Learned estimates of DFT results for real and hypothetical materials (not first-principles results)

SnNbTe2 (space group P63/mmc) / ML-PBEsol+SOC / room-temperature resistivity 57 μΩ-cm
Ca2NiCoSi4O12 (space group C2), (0 0 1) surface plane / ML-r²SCAN / E_vac − E_VBM 4.66 eV
Ca(111) on CeO2(110) (fluorite structure) / ML-r²SCAN+rVV10 (remark: this method failed a lab check) / interface separation energy 2.51 J/m^2
MoSiRuO6 (space group P312), temperature: 300 K / ML-r²SCAN / lattice thermal conductivity κ_pure of isotopically pure material 24.0 W/m·K
non-crystalline Si0.84As0.04Se0.12 / ML-r²SCAN+rVV10 (remark: a learned potential made the glass) / per-atom formation energy 0.09 eV/atom
Ti2WB3 (space group Immm), (1 4 1) surface plane / ML-r²SCAN / vacuum work function 4.34 eV
V8Ni9MoO32 (space group P63/mcm) / ML-r²SCAN / total (electronic + ionic) dielectric constant 11.0
Bi2CuO4 (space group P4/ncc), Cu migration by the vacancy mechanism, charge: 2, path: the easiest / ML-HSE06 on a learned potential's paths / diffusion energy barrier 1.71 eV
ordered ZnS0.125Se0.875 (space group F-43m) / ML-r²SCAN / total (electronic + ionic) dielectric constant 9.5
ordered BaZn4Se2.5S2.5 (space group P213) / ML-r²SCAN / total (electronic + ionic) dielectric constant 12.3
Pm-3m NiAl(111) on Pm-3m SrTiO3(110) / ML-r²SCAN+rVV10 with HSE06 band edges (remark: this method failed a lab check) / n-type Schottky barrier 0.13 eV
Pd2H10MoN2O10S2 (space group C2/c) / ML-r²SCAN+U+rVV10 / effective mass (holes) 10.1 m0
non-crystalline Ta0.59Zr0.36Si0.05O2.295 / ML-r²SCAN+rVV10 (remark: a learned potential made the glass) / per-atom formation energy -3.23 eV/atom
TiWMn2 (space group Fm-3m) / ML-r²SCAN / plasma frequency 3.76 eV
HgRuO4F (space group C2/m) / ML-r²SCAN / conduction-band effective mass 4.7 m0
amorphous SiO2/HfO2 interface with 10.9×10¹⁴ tantalum atoms per cm² added as an oxide layer / ML-r²SCAN (remark: a learned potential made the glass; this method failed a lab check; the HfO2 is largely crystalline) / Vth shift -0.220 V
Mg3BiSb5 (space group R3m), (10-11) surface plane / ML-r²SCAN+rVV10 / vacuum work function 4.41 eV
Pt2SnS6 (space group C2/m), Al dopant on a Sn site / ML-r²SCAN+rVV10 with HSE06 band edges (remark: further charges may be stable) / ε(0/-1) − Ev 0.25 eV
ordered Li0.5K0.5AlCl4 (space group R-3) / ML-r²SCAN+rVV10 / effective mass (holes) 8.6 m0
FrRb2LiO3 (space group Cc) / ML-r²SCAN+rVV10 / shear modulus 11.6 GPa
non-crystalline SiAlLaOxNy (Si:Al:La = 51:38:11, O:N = 50:50) / ML-r²SCAN (remark: a learned potential made the glass) / static dielectric constant 10.5
interface of InGaAs (In fraction 0.8125) with In0.4375Al0.5Ga0.0625As0.6875P0.3125, strained to InP (001) / ML-HSE06+SOC (remark: this method failed a lab check) / conduction-band offset (In0.4375Al0.5Ga0.0625As0.6875P0.3125 minus In0.8125Ga0.1875As) 0.79 eV
Li2Ba2TeO6 (space group R-3m) / ML-r²SCAN and HSE06 / total (electronic + ionic) dielectric constant 16.2
La2PtGe3In4 (space group P-4m2) / ML-r²SCAN / plasma frequency 3.62 eV
RaB2O4 (space group R-3) / ML-r²SCAN+U / ΔEf -2.89 eV/atom
ordered CaTe0.25S0.75 (space group Pmn21) / ML-r²SCAN+rVV10 (remark: without LO-TO splitting) / maximum zone-center phonon frequency (no LO-TO splitting) 293 cm⁻¹
C11Rb6CuNO4 (space group P-1) / ML-r²SCAN+rVV10 / ΔEf -0.57 eV/atom
Sr4Ru3O10 (space group I4/mmm) / ML-r²SCAN / estimated electronic band gap 0.00 eV
Ba5Ta4O15 (space group R3) / ML-HSE / ion-clamped dielectric constant 4.11
CoIrSb6 (space group Pccm) / ML-r²SCAN (remark: without LO-TO splitting) / maximum zone-center phonon frequency (no LO-TO splitting) 244 cm⁻¹
YTmPt2 (space group Fm-3m), (111) surface / ML-r²SCAN / surface energy per unit area 1.32 J/m^2
Cs2KAcCl6 (space group P21/c) / ML-HSEsol / estimated electronic band gap 6.80 eV